None of the values below was calculated or measured; each is a machine-learned estimate of what the named method would yield. Some random noise has been added.

Evaluating the complex binding energy (sum of the two neutral formation energies minus that of the neutral pair) for the nearest-neighbour configuration of a single N atom replacing O and one Ba atom in place of a host Zn atom in InGaZnO4 with ML-estimated HSE06 gives about -0.1 eV.
Estimated neutral binding energy (referenced to the two isolated neutral defects, positive if pairing is favoured) for the nearest-neighbour pair of an interstitial Ag atom and substitutional Au in germanium (ML-estimated HSE06): about 1.0 eV.
If ML-estimated r2SCAN is used for Mo(110) on Ni2Si(100) (Co2Si structure) with 0.55 ML of S where the two meet (remark: not checked against measurements), the resulting separation energy per unit area (after relaxation, impurity kept on the side that minimizes the energy) is about 1.26 J/m2.
For reference, the ML-estimated HSE06 binding energy (drop in energy from two distant neutral defects to one neutral pair) for the nearest-neighbour pair of one Pt atom in an interstitial position and an interstitial Pd atom in InP (F-43m) is about 1.2 eV.
Using ML-estimated r2SCAN, we find that the segregation energy (negative when the best interface site is more stable than a site inside the semiconductor) for F at an interstitial site at the interface that Si(111) forms with Ni3Ge (Cu3Au type) (remark: an idealized interface) is -0.81 eV.
The entry for an interstitial Mn atom at the plane of contact between Cr3Si (A15) and Si(110) (remark: an idealized interface) records the ML-estimated r2SCAN segregation energy (best interface site versus semiconductor bulk, negative values favour pile-up) as -2.6 eV.
